* In$_{2}$O$_{3}$-Ga$_{2}$O$_{3}$-ZrO$_{2}$ glass (29.7 mol% Ga$_{2}$O$_{3}$ and 19.8 mol% ZrO$_{2}$, balance In$_{2}$O$_{3}$): ML-r²SCAN+rVV10 (remark: a learned potential made the glass) formation energy per atom (E$_{form}$) -2.08 eV atom⁻¹